Estimates, from a fitted model

ML-estimated band gap [eV]
HoCrTeO6 2.81
Rb2CdSn3S8 2.44
Nd6Hg(SiSe7)2 1.99
Tl0.06TePb0.94 0.32
Nb2Ag0.96Tl0.04PS10 1.76
Ag2SnHgTe4 0.33
RbCo(CO3)2 (R-3, No. 148) 2.99
Ag2MgGeO4 2.44